Surrogate-model predictions

estimated r2SCAN+rVV10 predicts that B2 TiTc(110) on top of trigonal CaCd2P2(10-11) (remark: this method failed a lab check: work of separation) has a work of separation of 2.64 J/m².
estimated r2SCAN+rVV10 gives tetragonal Sn(100) on top of CaCu5-type ThIr5(11-21) a work of separation of 3.12 J/m².
estimated r2SCAN+rVV10 predicts that orthorhombic TiSi(001) on top of CsCl-type TmTl(100) has a work of separation of 2.71 J/m².
estimated r2SCAN+rVV10 predicts that TiSi2(021) (Cmcm) on top of hexagonal BeO(10-10) (remark: this method failed a lab check: work of separation) has a work of separation of 0.52 J/m².